ML estimates for possibly hypothetical materials (not first-principles results).

We ran ML-r2SCAN+rVV10 with HSE06 band edges on Ag(001) on ScN(001) (rock salt structure) and found that its electron barrier is -0.10 eV. We ran ML-r2SCAN+rVV10 on a film of Pt (111) on ZrN (001) (rock salt structure) (remark: this method failed a lab check) and found that its work of separation is 3.94 J/m². We ran ML-LDA on orthorhombic Au3WOsSiB2 in No. 42 and found that its shear modulus is 71 GPa. When a neutral vacancy on the Ag sublattice in tetragonal In20Mo4Ag23 in No. 123 (Ag-rich) is calculated with ML-r2SCAN, the formation energy is 0.05 eV. When amorphous Ta2O5-doped SiO2 (2 mol% Ta2O5) is calculated with ML-r2SCAN (remark: a learned potential made the glass), the formation energy is -2.92 eV/atom. We ran ML-r2SCAN+D4 on a (20-1)-oriented surface of monoclinic SbSI in No. 12 and found that its ionization energy is 5.91 eV. We ran ML-r2SCAN+rVV10 on a-MgO-GeO2-In2O3 (36.8 mol% GeO2 and 14.9 mol% In2O3, balance MgO) (remark: a learned potential made the glass) and found that its density is 4.77 g/cm³. When Al vacancy diffusion in cubic ordered AlSb0.75As0.25 in No. 215 (ion charge: 3, path: the easiest) is calculated with ML-HSE06 on a learned potential's paths, the migration barrier is 1.67 eV.